Estimated by a model fitted to DFT

Crystal, Symmetry, System, Theory, Remark, Result
monoclinic HfO2, P21/c, La on Hf's site next to P on Hf's site, ML-HSE06, shallow levels aren't counted, transition level ε(+/0) measured from the VBM 0.83 eV
4H-SiC, P63mc, Bi on Si's site next to interstitial Cl, ML-predicted HSE06, -, Eb for Bi_{Si}^{+} + Cl_{i}^{+} ⇌ (Bi_{Si}-Cl_{i})^{2+} (positive means attraction) -0.38 eV